A fitted model's guesses for known or invented materials (not simulated directly)

We ran ML-r2SCAN meta-GGA on MgPd14Pt (P4/mmm) and found that its imaginary relative permittivity (2nk) at 633 nm is 18.2.
When La4Ni5Sb8 (P4mm) is calculated with ML-r2SCAN meta-GGA, the imaginary relative permittivity (2nk) at 633 nm is 13.3.
When Nb2Bi2Se3S3 (Immm) is calculated with ML-r2SCAN+rVV10, the imaginary relative permittivity (2nk) at 633 nm is 8.0.
We ran ML-r2SCAN meta-GGA on SrPt8Ga4 (I4/mmm) and found that its imaginary relative permittivity (2nk) at 633 nm is 21.0.
We ran ML-r2SCAN meta-GGA on NbCr12Bi2S10 (Imm2) and found that its imaginary relative permittivity (2nk) at 633 nm is 13.8.
We ran ML-r2SCAN meta-GGA on Ti4CrC3 (P63/mmc) and found that its imaginary relative permittivity (2nk) at 633 nm is 21.1.
We ran ML-r2SCAN meta-GGA on Al3PdAuO2 (C2/m) and found that its imaginary relative permittivity (2nk) at 633 nm is 9.1.
We ran ML-r2SCAN meta-GGA on Ba2Au7Ga2 (C2/m) and found that its imaginary relative permittivity (2nk) at 633 nm is 13.2.
When SnGa4In2 (P21/m) is calculated with ML-r2SCAN meta-GGA, the imaginary relative permittivity (2nk) at 633 nm is 28.1.
When V2Ni2Rh (C2/m) is calculated with ML-r2SCAN meta-GGA, the imaginary relative permittivity (2nk) at 633 nm is 41.0.
We ran ML-r2SCAN meta-GGA on CaRh2GaSn (I4mm) and found that its imaginary relative permittivity (2nk) at 633 nm is 17.6.
When Hf2TiON (P4/mmm) is calculated with ML-r2SCAN meta-GGA, the imaginary relative permittivity (2nk) at 633 nm is 17.7.